Learned estimates of DFT results for real and hypothetical materials (not simulated directly):

La2YScS3O3 [Pnma]
functional: ML-r²SCAN
electron polaron effective mass: 1.80 mₑ